Estimates, from a fitted model

Each compound, then its ML-estimated Young modulus [GPa]
Ba0.42Ni4Sb10.2Sn1.8, 110
Au13Al126, 110
Nb0.414Mo0.588Co1.198Ni0.8, 270
Hf0.8Nb0.2B2 [P6/mmm, No. 191], 545
Co2WB4, 440
HoSn1.35Au0.65, 90
Zr10Si7, 220
Ta2V2.54Si1.46, 260
ZnFe5 [F-43m, No. 216], 180
La4Cr2Tl0.376Sn0.564Ge4, 100
Ta0.44Fe0.56, 280
NbTiS, 210
Sm2ZrTe3S2, 76
Br2Ho, 31
As4Cd9I2O18, 74
TiGe3, 180
CrBiPbO, 47
B2AlCo2, 290
Hf0.4Nb0.6B2, 541
TiC0.23N0.77, 470
Pr0.1Ho2.9NbO7, 200
Ta0.98Nb0.02C0.994, 512
CrPt2, 320
SeCe3Sb2, 90
strontium orthogermanate (Sr2GeO4), 110
CuRuSO, 100
Zr5Si4, 230
Ti0.6Zr0.4B2, 551
O2Ni7, 180
Hf0.71Nb0.29B2, 555
SrLiHo4VO10, 160
FeAlCu2, 140